Estimates, from a fitted model

For each compound: ML-estimated band-gap energy [electron-volts]; ML-estimated thermal conductivity k [W/(m K)]; ML-estimated formation energy [eV per atom]; ML-estimated hardness [GPa]; ML-estimated average atomic volume [Å³]
Rb<sub>1.5</sub>Na<sub>1.5</sub>Sb<sub>2</sub>Br<sub>9</sub> 2.6, 0.346, -1.19, 0.53, 34.9
Eu5W2O12 2.2, 2.46, -3.09, 7.1, 14.14
In4GeSe7 [Pc] 1.8, 0.84, -0.56, 2.07, 27.6
Ca<sub>0.87</sub>Fe<sub>0.13</sub>O 3.4, 4.27, -3.01, 6.4, 13.67
Zn<sub>0.43</sub>Cd<sub>0.57</sub>O 2.9, 7.0, -1.49, 4.14, 12.38
Mn<sub>3</sub>Se<sub>6</sub>O<sub>6</sub>S<sub>11</sub> 2.2, 2.30, -0.60, 1.83, 21.8
Hg3Bi2(SeCl4)2 3.1, 0.377, -0.80, 0.493, 27.3
CdS<sub>0.9</sub>Se<sub>0.1</sub> 2.3, 5.5, -0.77, 1.19, 25.2
ZnO0.8Se0.2 2.5, 8.1, -1.58, 3.39, 13.82
La(CuTe)3 0.53, 1.01, -0.71, 2.16, 24.1
ZnS<sub>0.73</sub>O<sub>0.27</sub> 3.0, 6.3, -1.20, 3.02, 17.54
BaZrS0.8Se2.2 1.4, 0.91, -1.95, 2.35, 27.1
Cd<sub>6</sub>Se<sub>19</sub>In<sub>3</sub>Sn<sub>2</sub>Sb<sub>3</sub> 1.5, 0.50, -0.51, 1.48, 26.9
tetragonal Cu<sub>2</sub>ZnSn<sub>0.46</sub>Si<sub>0.54</sub>S<sub>4</sub> [No. 82] 2.1, 2.27, -0.65, 3.74, 18.97
Ag<sub>2</sub>Pd(SeO<sub>4</sub>)<sub>2</sub> 2.1, 1.45, -0.64, 2.20, 14.59
Sr0.3Ca0.7La2S2F4 3.4, 1.92, -3.64, 3.82, 17.46
TmTl9Sn3Te9 0.43, 0.372, -0.40, 1.02, 32.5
CuH<sub>2</sub>SeO<sub>4</sub> 3.1, 2.13, -0.96, 2.91, 10.88
Ca<sub>2</sub>TiSe<sub>2</sub>S<sub>2</sub> 0.9, 0.96, -1.86, 2.28, 23.7
Zn<sub>0.78</sub>Cd<sub>0.22</sub>Se 2.3, 3.97, -0.82, 1.38, 23.9
Co0.19Mg0.81O 3.8, 10.2, -2.74, 10.1, 9.50
RbGa0.8W1.2O6 4.0, 1.89, -2.21, 4.74, 16.35
K<sub>0.4</sub>Rb<sub>1.6</sub>NaPrCl<sub>6</sub> 6.2, 0.71, -2.42, 0.71, 30.8
tetragonal Cd(CrS<sub>3</sub>)<sub>2</sub> [No. 136] 1.1, 3.20, -0.68, 4.29, 18.55